Estimates, from a fitted model

For each compound: ML-estimated total thermal conductivity [W m⁻¹ K⁻¹]; ML-estimated volume per atom [Å³ per atom]
BeAl1.96Mn0.04O4: 27 8.17
NaGaS$_{2}$: 3.5 22.3
RbYF$_{4}$: 2.5 16.74
PbSn0.75Ti0.25O3: 1.8 13.56
Mg4CdS5: 4.7 22.9
Cu3NbS3.7Se0.3: 3.2 20.4
CuAsS$_{2}$: 1.8 19.07
Ga0.99In0.01P (F-43m): 52 20.4
Ti17Se15: 2.9 17.79
RuSb$_{3}$: 4.7 23.6
NaMg(SO$_{4}$)F: 2.7 11.47
Cd$_{3}$H$_{14}$W$_{3}$N$_{2}$O$_{16}$: 1.2 10.68
B$_{0.75}$Ga$_{0.25}$N: 27 7.79
InAgCd$_{2}$Se$_{4}$: 1.5 27.7
Na$_{2}$AgIBr$_{2}$: 0.40 28.8
IrSb2O7: 19 11.56
Cd$_{0.05}$Hg$_{0.95}$Te: 1.2 33.6
Ho3VO7: 1.4 12.85
BiCuO$_{2}$: 2.1 16.07
Ca$_{2.958}$Mn$_{0.003}$Al$_{1.94}$Fe$_{0.099}$Si$_{3}$S$_{0.6}$O$_{11.4}$: 4.8 11.36
Mn$_{2}$FeO$_{3}$: 4.4 10.98
C$_{0.94}$B$_{0.06}$: 240 7.08
Pr$_{3}$Bi$_{5}$S$_{12}$: 0.69 24.5
Ho$_{2}$Se$_{3}$: 2.0 27.1